# Machine-learning estimates (not calculations)

With ML-r²SCAN+rVV10, we obtain for CsSiSe<sub>3</sub> in R-3 an estimated band-gap energy of 1.94 eV.
With ML-HSE06, we obtain for the germanium vacancy in Ga<sub>2</sub>GeO<sub>5</sub> in Cmcm (remark: further charges may be stable) a (−/0) CTL above the VBM of 2.23 eV.
Calculations on Mn3CrInNi2P5 in Pm with ML-r2SCAN yield an incompressibility of 93 GPa.
With ML-r2SCAN, we obtain for Ta with N in solid solution (850 K) a Gibbs free energy of grain boundary segregation of -1.22 eV.
With ML-HSE06 + SOC, we obtain for Zn0.6875Mg0.3125Se/In0.75Ga0.25As0.0625P0.9375 on ZnSe(110) (remark: this method failed a lab check) a conduction-band offset (In<sub>0.75</sub>Ga<sub>0.25</sub>As<sub>0.0625</sub>P<sub>0.9375</sub> minus Zn<sub>0.6875</sub>Mg<sub>0.3125</sub>Se) of -0.24 eV.
Calculations on SnLi<sub>2</sub>I<sub>6</sub> in P-31m with ML-r²SCAN+rVV10 yield a hole mass of 1.24 m₀.
Calculations on Ga<sub>4</sub>TiC<sub>4</sub> in P-3m1 with ML-r2SCAN yield a shear modulus μ of 109 GPa.
With ML-r2SCAN, we obtain for Ba<sub>24</sub>Br<sub>5</sub>Cl<sub>5</sub>F<sub>38</sub> in Pmn2<sub>1</sub> a clamped-ion dielectric permittivity ε(∞) of 2.57.
Calculations on WP2 on InAlP2(110) with ML-r2SCAN yield an interface energy per unit area of 1.51 J m⁻².
With ML-r²SCAN+rVV10 with HSE06 band edges, we obtain for the Rh(001)/Li<sub>2</sub>O(111) interface a barrier height Φ<sub>Bn</sub> of 4.39 eV.
With ML-r²SCAN+rVV10, we obtain for melt-quenched amorphous Te-Sb-Ge (32 at.% Sb and 8 at.% Ge, balance Te) (remark: a learned potential made the glass) a Young's modulus E of 20.9 GPa.
With ML-r²SCAN+rVV10, we obtain for melt-quenched amorphous aluminum germanium yttrium oxide (Ge/(Al+Ge+Y) = 0.37, Y/(Al+Ge+Y) = 0.25) (remark: a learned potential made the glass) a ρ of 4.25 g/cm³.
With ML-r²SCAN+rVV10, we obtain for Fd-3m Si(110) on I4/mmm Ba4Sb2O(001) (remark: this method failed a lab check) a work of separation (WoS) of 0.94 J m⁻².
With ML-r2SCAN, we obtain for the (010) surface of LaTaO4 in P2/c a valence band maximum below the vacuum level of 7.26 eV.
With ML-r2SCAN, we obtain for GaZr<sub>2</sub>Hf in Cmcm an unscreened plasma frequency of 3.10 eV.
Calculations on the (112) surface of YMoN3 in Pmc21 with ML-r2SCAN yield a valence band maximum below the vacuum level of 5.40 eV.